Surrogate-model predictions

{"compound": "4H-SiC", "space_group": "P63mc", "system": "O on Si's site next to S on C's site", "method": "ML-predicted HSE06", "pair binding energy (positive means attraction) for neutral defects [eV]": 3.88}
{"compound": "gallium mononitride", "system": "iron interstitial defect neighboring a substitutional magnesium impurity at the gallium site", "method": "estimated HSE06", "remark": "shallow levels aren't counted", "(+2/+1) charge transition level above the VBM [eV]": 0.76}
{"compound": "HfO2", "space_group": "Pca21", "system": "Lu on Hf's site next to interstitial C", "method": "surrogate HSE06", "pair binding energy (positive means attraction) for neutral defects [eV]": 3.07}
{"compound": "theta-aluminium oxide", "space_group": "C2/m", "system": "substitutional tantalum impurity at the aluminum site neighboring a substitutional indium impurity at the aluminum site", "method": "ML-HSE06", "pair binding energy (positive means attraction) for EF at the CBM [eV]": 0.48}